Surrogate-model predictions

[ML-r²SCAN+rVV10] potassium bromate (11-20) with a nickel arsenide (10-10) overlayer (remark: this method failed a lab check: work of separation): ideal work of separation = 0.6 J/m^2
[ML-r²SCAN+rVV10] KAs(001) with a SrMg2Bi2(10-11) overlayer: ideal work of separation = 0.45 J/m^2
[ML-r²SCAN+rVV10] Pm-3m VTc(100) on Im-3m Na(100): ideal work of separation = 1.28 J/m^2
[ML-r²SCAN+rVV10] P-1 In4Sn3O12(01-1) on P-3m1 PtS2(0001): ideal work of separation = 0.5 J/m^2